Surrogate-model predictions

## Cu (100) on top of TlBiTe2 (10-14)
ML-predicted r2SCAN+rVV10 results
remark: this method failed a lab check: work of separation
work of separation: 1.47 J/m²

## MgB2 (10-10) on top of MgPd (100)
ML-predicted r2SCAN+rVV10 results
work of separation: 3.17 J/m²

## Pm-3m NbO(110) on I4/mmm Ba2ZnN2(110)
ML-predicted r2SCAN+rVV10 results
remark: this method failed a lab check: work of separation
work of separation: 1.66 J/m²

## Fm-3m TaC(100) on P63/mmc Os(0001)
ML-predicted r2SCAN+rVV10 results
work of separation: 3.57 J/m²

## TaTe4 (100) on top of Ag2O (110)
ML-predicted r2SCAN+rVV10 results
remark: this method failed a lab check: work of separation
work of separation: 1.03 J/m²

## TiAl3 (101) on top of Sr2NI (10-14)
ML-predicted r2SCAN+rVV10 results
remark: this method failed a lab check: work of separation
work of separation: 1.36 J/m²

## Zr (0001) on top of HfB2 (0001)
ML-predicted r2SCAN+rVV10 results
work of separation: 8.06 J/m²

## Pd2B (010) on top of YPd3 (111)
ML-predicted r2SCAN+rVV10 results
work of separation: 2.79 J/m²

## Pd (111) on top of Ti5Se4 (100)
ML-predicted r2SCAN+rVV10 results
work of separation: 2.3 J/m²

## As2Te3 (001) on top of SrCaGe (001)
ML-predicted r2SCAN+rVV10 results
work of separation: 1.3 J/m²

## trigonal SiO2 (10-10) on top of CaSc2O4 (001)
ML-predicted r2SCAN+rVV10 results
work of separation: 2.44 J/m²

## AlN (11-20) on top of TiS3 (001)
ML-predicted r2SCAN+rVV10 results
work of separation: 0.43 J/m²

## Sn (100) on top of LiPd (10-10)
ML-predicted r2SCAN+rVV10 results
work of separation: 2.54 J/m²

## Ce (001) deposited on AlN (10−10)
ML-predicted r2SCAN+rVV10 results
remark: this method failed its lab check
work of separation: 2.24 J/m²

## Ru5Si3 (110) on top of MnTe (0001)
ML-predicted r2SCAN+rVV10 results
remark: this method failed a lab check: work of separation
work of separation: 1.96 J/m²

## Co2FeGa (111) on top of Ag2F (10-10)
ML-predicted r2SCAN+rVV10 results
work of separation: 2.42 J/m²

## P4/mmm TiAl(001) on I4/mmm Rb2HgO2(001)
ML-predicted r2SCAN+rVV10 results
remark: this method failed a lab check: work of separation
work of separation: 0.29 J/m²

## P63/mcm Ti5Si3(0001) on Fm-3m AcH2(111)
ML-predicted r2SCAN+rVV10 results
work of separation: 2.41 J/m²

## P63/mmc Mg(0001) on I-43d Y2C3(100)
ML-predicted r2SCAN+rVV10 results
work of separation: 1.3 J/m²

## Zr5Si3 (10-10) on top of Bi2In4S9 (100)
ML-predicted r2SCAN+rVV10 results
remark: this method failed a lab check: work of separation
work of separation: 2.02 J/m²

## Cu3Al (001) on top of Nd (0001)
ML-predicted r2SCAN+rVV10 results
work of separation: 2.61 J/m²

## P63/mmc ZrNi3(10-10) on Pm-3m ScAl3(111)
ML-predicted r2SCAN+rVV10 results
work of separation: 3.98 J/m²

## ScSb (100) on top of YSi (111)
ML-predicted r2SCAN+rVV10 results
work of separation: 1.26 J/m²

## Rh2P (111) on top of YN (100)
ML-predicted r2SCAN+rVV10 results
remark: this method failed a lab check: work of separation
work of separation: 1.94 J/m²

## MgSe2 (110) on top of YNiSb (110)
ML-predicted r2SCAN+rVV10 results
work of separation: 1.89 J/m²

## P-3m1 Ta2C(10-10) on Cmmm Ta5B6(010)
ML-predicted r2SCAN+rVV10 results
work of separation: 6.62 J/m²

## AgYTe2 (001) on top of ferroelectric orthorhombic ZrO2 (100)
ML-predicted r2SCAN+rVV10 results
work of separation: 0.8 J/m²

## Pr2O2S (0001) on top of TlInTe2 (110)
ML-predicted r2SCAN+rVV10 results
work of separation: 0.5 J/m²

## Cs (110) on top of MgB4 (101)
ML-predicted r2SCAN+rVV10 results
remark: this method failed a lab check: work of separation
work of separation: 0.75 J/m²

## AlTi4N3 (0001) on top of Pt6Si5 (001)
ML-predicted r2SCAN+rVV10 results
work of separation: 4.76 J/m²

## Ge (110) on top of Sb2Se3 (101)
ML-predicted r2SCAN+rVV10 results
work of separation: 0.72 J/m²

## ZrTe (10-10) on top of LaCd (110)
ML-predicted r2SCAN+rVV10 results
work of separation: 1.44 J/m²